Calculated results with some random noise added

The C_N-C_N complex in alpha-GaN was studied in approximate HSE06, where its ε(-1/-2) − E_V equals 1.28 eV. The first-neighbour pair formed by an empty Ga lattice site and Si on the Ga sublattice in crystalline InGaZnO4, with Ga and Zn ordered in rows was studied in approximate HSE06 (remark: the host may rearrange around Si_Ga–v_Ga(+1); Si_Ga–v_Ga can rearrange into a lower defect), where its position of the +1/-2 level above the VBM equals 1.32 eV. A vacancy on the O sublattice in the first coordination shell of the Mg_Hf substitutional defect in HfO2 (space group Pca21) was studied in approximate HSE06, where its ε(-2/-4) referenced to the valence band edge equals 5.98 eV. Within approximate HSE06, a V_C vacancy in 4H-SiC is found to have a transition level above valence band (+2/+1) of 1.62 eV. The Ca monovacancy and the F_i defect on neighbouring sites in fluorite CaF2 was studied in approximate HSE06, where its transition level above valence band (0/-1) equals 1.34 eV. The N_C-V_C pair in diamond was studied in approximate HSE06, where its location of ε(0/-1) above the valence band edge equals 2.48 eV. Substitutional B on the Si sublattice next to N substituting for O in orthorhombic Si2N2O was studied in approximate HSE06, where its ε(+1/0) referenced to the valence band edge equals 0.91 eV. Within approximate HSE06, a Si atom occupying a Hf site beside Mg substituting for Hf in HfZrO4 (space group Pc) (an ordered alloy) (remark: the host may rearrange around Mg_Hf–Si_Hf(0)) is found to have a 0/-2 level, VBM-referenced of 1.67 eV. The P_Si-V_Si complex in HfSiO4 (space group I41/amd) was studied in approximate HSE06 (remark: P_Si–v_Si(-3) may not be converged; P_Si–v_Si can rearrange into a lower defect), where its transition level above valence band (0/-3) equals 2.71 eV. Within approximate HSE06, S at a N site paired with S in place of one N atom in wurtzite AlN is found to have a transition level above valence band (0/-1) of 5.81 eV. Within approximate HSE06, a complex of the H interstitial and substitutional Bi on the Si site at nearest-neighbour separation in diamond cubic Si (remark: at or just beyond a band edge in HSE06) is found to have a transition level above valence band (+2/0) of -0.11 eV. A nearest-neighbor pair of a hydrogen interstitial and carbon substituting for oxygen in bixbyite In2O3 was studied in approximate HSE06 (remark: C_O–H_i(+7) may not be converged; the host may rearrange around C_O–H_i(+5); C_O–H_i(+5) may not be converged), where its +7/+5 level, VBM-referenced equals 0.96 eV. Hf on Si's site next to Mg on Si's site in α-quartz SiO2 (space group P3221) was studied in approximate HSE06, where its -1/-2 ionization level above the VBM equals 3.85 eV. Carbon at a nitrogen site paired with the boron vacancy in h-BN (space group P63/mmc) was studied in approximate HSE06 (remark: C_N–v_B(+1) can rearrange into a lower defect; C_N–v_B can rearrange into a lower defect), where its thermodynamic charge transition level (+1/-1) from the valence band equals 2.84 eV. A vacancy on the Zn sublattice directly beside one Na atom in place of a host Zn atom in wurtzite ZnO (space group P63mc) was studied in approximate HSE06, where its E(-2/-3) − E_VBM equals 1.7 eV. Within approximate HSE06, interstitial F in germanium is found to have an energy of the +1/-1 transition above the valence band top of 0.2 eV. Within approximate HSE06, N substituting for As and S substituting for As on neighbouring sites in zinc-blende GaAs (remark: the host may rearrange around N_As–S_As(-1)) is found to have a transition level above valence band (+1/-1) of 1.45 eV. A complex of a single N vacancy and one O atom in place of a host N atom at nearest-neighbour separation in β-Si3N4 was studied in approximate HSE06 (remark: the host may rearrange around O_N–v_N(-3); the host may rearrange around O_N–v_N(-4); O_N–v_N(-4) may not be converged), where its -3/-4 ionization level above the VBM equals 5.29 eV. Within approximate HSE06, a vacancy left by a missing Y atom as a nearest neighbour of substitutional Hf on the Y site in C-type Y2O3 (remark: the host may rearrange around Hf_Y–v_Y(+2); the host may rearrange around Hf_Y–v_Y(+1)) is found to have a thermodynamic +2/+1 level above the valence band of 0.57 eV. Within approximate HSE06, one Mg atom in place of a host Ti atom adjacent to substitutional Mg on the Ti site in tetragonal SrTiO3 (space group I4/mcm) (remark: sensitive to the host's soft mode; the perfect host can distort, which the reference lacks; the host may rearrange around Mg_Ti–Mg_Ti(0); the host may rearrange around Mg_Ti–Mg_Ti(-2)) is found to have a ε(0/-2) above the valence band maximum of 0.97 eV. The V_O-H_i complex in alpha-quartz GeO2 was studied in approximate HSE06 (remark: v_O–H_i(+3) may not be converged), where its energy of the +3/+1 transition above the valence band top equals 1.95 eV. Within approximate HSE06, substitutional Y on the Zr site with the Al-on-Zr substitution as its nearest neighbour in monoclinic ZrO2 (remark: the host may rearrange around Al_Zr–Y_Zr(0)) is found to have a ε(0/-2) referenced to the valence band edge of 1.32 eV. A complex of Si at a site normally held by Al and Hf at a site normally held by Al at nearest-neighbour separation in θ-Al2O3 was studied in approximate HSE06, where its +2/0 level, VBM-referenced equals 5.24 eV. Within approximate HSE06, Mg on Ti's site next to interstitial H in anatase (TiO2) (remark: the host may rearrange around Mg_Ti–H_i(+1)) is found to have a transition level above valence band (+1/-1) of 0.89 eV.